Properties predicted by machine learning for materials that may not exist.

* amorphous Ga2Ge2O7 on 4H-SiC: ML-r2SCAN with hybrid band edges (remark: a learned potential made the glass; this method failed a lab check) ΔE_c (insulator relative to the semiconductor) -0.53 eV
* Cr (P6₃/mmc), (0001) slab: an ML model of the study of adsorption in HSE06+D4 (starting from r2SCAN's structures) HSE06-D4 adsorption energy of OH -1.69 eV
* PaOSeCl (R3m), (10-11) surface, from the bulk band edges: ML-r²SCAN E_vac − E_VBM 6.43 eV
* Ni(111) deposited on NbO(110): ML-r2SCAN+rVV10 (remark: this method failed a lab check) work of interfacial separation per unit area 3.35 J/m²
* AgMoO₂(PO₄) (Pnma): ML-r²SCAN formation energy -1.89 eV atom⁻¹
* K₂LiAs₃H₆O₉ (Pna2₁): ML-TASK estimated electronic band gap 6.22 eV
* Ca3SbP (P21/c): ML-r2SCAN+rVV10 electron effective mass 0.77 m_e
* Ca12Nb5Zn15 (Pmmn): ML-r²SCAN ω_p 1.97 eV
* V₃Mo₆As₃P₄ (P4/nmm), (110) slab: ML-r²SCAN specific surface energy 1.53 J/m²
* Y₃La/a-Al₂O₃ stack: ML-r²SCAN (remark: a learned potential made the glass; this method failed a lab check) effective workfunction Φ_eff 3.42 eV
* LaBa₃S₄ (P222₁): ML-r²SCAN shear modulus G 28.1 GPa
* Zr₁₀Al₉C₁₆ (Fdd2): ML-r²SCAN ω_p 2.42 eV